Surrogate-model predictions

ML-HSE06 predicts that one Mg atom in place of a host B atom adjacent to Co at an interstitial site in bulk hexagonal BN has a binding energy (positive if they attract) (Mg_B(0) + Co_i(+2) → Mg_B–Co_i(+2)) of 1.84 eV.
ML-HSE06 gives N at a site normally held by O in the first coordination shell of a single Li interstitial in HfZrO4 (space group Pc) (an ordered alloy) an equilibrium binding energy at mid-gap of 0.32 eV.
ML-predicted HSE06 gives sodium at a carbon site paired with a nitrogen interstitial in 4H-SiC a reaction energy gain for Na_C(+1) + N_i(+1) → Na_C–N_i(+2) of 2.09 eV.
estimated r2SCAN gives mobile interstitial Ge [+2] in zinc-blende ZnTe a rate-limiting migration barrier of 0.9 eV.